Learned estimates of DFT results for possibly hypothetical materials

We ran ML-r²SCAN on amorphous Co76Si14Nb10 (remark: a learned potential made the glass; the modulus is about 15% above a fully relaxed glass's) and found that its Young's modulus is 168 GPa.
When the amorphous TaO₁.₂₂N₀.₅₂/GaN interface is calculated with ML-r2SCAN with hybrid band edges (remark: a learned potential made the glass; this method failed a lab check), the electron barrier is 0.54 eV.
When Nb(110) (Im-3m) grown on MgO(100) (Fm-3m) is calculated with ML-r2SCAN+rVV10 (remark: this method failed a lab check), the work of separation is 0.88 J/m².
We ran ML-r²SCAN on the (110) surface of orthorhombic GaRh₂Sc₆ in Immm, orthorhombic and found that its work function is 3.66 eV.